Rough figures, taken from calculations and perturbed at random.

For a bilayer with PtTe$_2$ on top of MoSe$_2$ (remark: this method failed a lab check: barrier for holes), the approximate r2SCAN+rVV10 with HSE06 band edges hole barrier from the lower sheet into the upper is about -0.7 eV.
Modelling a $\mathrm{Sr_{Hf}}$-$\mathrm{Ti_{Hf}}$ pair in ferroelectric orthorhombic HfO$_2$ (remark: the host may rearrange around Sr_Hf–Ti_Hf(+2); the host may rearrange around Sr_Hf–Ti_Hf(+1)) with approximate hybrid DFT (HSE06), one finds that the transition level below conduction band (+2/+1) is 5.01 eV.
Property: binding energy (positive if they attract) (Fermi level at mid-gap); system: C on N's site next to Ga on Al's site in wurtzite AlN (P63mc); approximate hybrid DFT (HSE06) value: 0.4 eV.
In the approximate HSE06 + spin-orbit coupling description of the junction between CdSe and In$_{0.0625}$Al$_{0.9375}$As$_{0.125}$Sb$_{0.875}$, strained to Zn$_{0.75}$Mg$_{0.25}$Te (110) (remark: this method failed a lab check: barrier for electrons), the electron barrier from the first layer into the second is 1.2 eV.
The approximate DFT (r2SCAN) result for the segregation energy (from the interior of Ge) of beryllium occupying Ge or Si lattice sites at the interface of germanium on (110)-oriented silicon (1.59 x 10^14 cm^-2) is about 0.21 eV.
Method: approximate hybrid DFT (HSE06); property: partition energy (inside Si0.75Ge0.25 less inside Si); structure: Sb_Ge or Sb_Si at the Si$_{0.75}$Ge$_{0.25}$/Si(001) interface (1.69 x 10^14 cm^-2) (remark: the alloy is an ordered stand-in); value: about 0.09 eV.
Approximate hybrid DFT (HSE06) | a $\mathrm{H_{i}}$-$\mathrm{H_{i}}$ pair in hafnon (HfSiO$_4$) | transition level below conduction band (+2/0) | 2.77 eV
With approximate HSE06 + spin-orbit coupling, the hole barrier from the first layer into the second for the junction between In$_{0.875}$Al$_{0.125}$P and In$_{0.625}$Ga$_{0.375}$As, strained to InP (001) is -0.32 eV.
At the approximate r2SCAN with HSE06 band edges level, the hole barrier for Pt3Zn on 6H-SiC(000-1) (remark: this method failed its lab check) is about 2.28 eV.
What does approximate hybrid DFT (HSE06) give for the segregation energy (from the interior of Si0.5Ge0.5) of Be in place of Ge or Si at the interface of Si0.5Ge0.5 on Si(110) (1.19×10¹⁴ per cm²) (remark: the alloy is an ordered stand-in)? about 0.12 eV.
Approximate DFT (r2SCAN) puts the segregation energy (from the interior of Si0.75Ge0.25) for interstitial O at the Si/Si$_{0.75}$Ge$_{0.25}$(001) interface (0.83 x 10^14 cm^-2) (remark: the alloy is an ordered stand-in; a nearly equal site gives another shift) at 0.04 eV.
Based on approximate hybrid DFT (HSE06), the metastable transition level above valence band (+5/+4) for a $\mathrm{C_{O}}$-$\mathrm{Si_{Ga}}$ pair in beta-Ga$_2$O$_3$ (C2/m) (remark: C_O–Si_Ga(+5) may not be converged) is estimated at about 3.06 eV.
Method: approximate hybrid DFT (HSE06); property: binding energy (positive if they attract) (between neutral defects); structure: a $\mathrm{Mo_{In}}$-$\mathrm{N_{O}}$ pair in bixbyite In$_2$O$_3$; value: about 1.49 eV.
Within approximate DFT (r2SCAN), the activation energy of diffusion for diffusion of Mo-site Zr via Mo vacancies in bcc Mo (Im$\bar{3}$m) comes to 4.62 eV.
The binding energy (positive if they attract) (between neutral defects) obtained with approximate hybrid DFT (HSE06) for a $\mathrm{Ga_{Hf}}$-$\mathrm{V_{O}}$ pair in HfZrO$_4$ (Pc, long-range-ordered alloy) is 4.0 eV.
Question: For interfacial Bi occupying As or P lattice sites in the In$_{0.5}$Ga$_{0.5}$P/GaAs(001) heterostructure (1.56 x 10^14 cm^-2), what is the shift of the band offsets (In0.5Ga0.5P less GaAs) in approximate DFT (r2SCAN)? Answer: about 0.00 eV.
